ML-HSE06 + SOC predicts that the Ge/Si₁₋ₓGeₓ (x = 0.15625) interface on a (001) AlAs₀.₇₅P₀.₂₅ substrate (remark: this method failed a lab check) has a valence-band edge of Ge above that of Si₀.₈₄₃₇₅Ge₀.₁₅₆₂₅ of 0.6 eV.

ML-GW (G₀W₀@r2SCAN) predicts that SiAsS3 in C2/m has a predicted band gap Eg of 2.6 eV.